Estimates, from a fitted model

# ML-estimated Debye temperature Θ_D [K]; ML-estimated atomic volume [Å³ per atom]; ML-estimated thermal conductivity [W/(m K)]
Sr2RhS4 = 270 22.9 1.44
ErInSe = 210 25.0 12.1
Pm-3m Ag$_{0.97}$Rh$_{1.03}$ = 280 15.24 56
Hf$_{0.86}$Ta$_{0.14}$ = 200 21.8 17.8
Ba$_{2}$Sb$_{2}$Sr = 160 42.5 1.36
B$_{2}$GeMo$_{5}$ = 480 12.71 22.0
Mo2SnO = 320 15.13 17.8
Pnnm PtSb$_{1.59}$In$_{0.41}$ = 240 22.7 2.69
In$_{2}$La$_{3}$Pd = 190 28.6 3.19
Ta2SnC = 300 15.37 30.8
Pd0.5Na0.5 = 240 18.25 138
EuRe$_{3}$ = 210 18.38 10.3
V7Er3 = 210 18.51 6.7
BaNb$_{2}$Sb$_{2}$ = 210 26.4 4.09
CrSe0.7Te0.9 = 220 22.1 2.08
FeInW = 300 16.10 9.6
P63mc GdAsPd = 250 19.93 2.89
P6$_{3}$mc La$_{7}$Pt$_{3}$ = 160 30.3 0.87
SrGeFe = 260 22.7 3.03
AgCrS$_{5}$Zn$_{3}$ = 280 19.64 1.22
BCuNNd = 430 13.12 16.6
VTiTaSi = 420 15.25 15.5
AlBa$_{2}$In$_{4}$KTe$_{10}$ = 150 35.8 0.473
As$_{6}$Be$_{2}$Ni$_{2}$Sn$_{2}$Sr = 280 19.17 12.6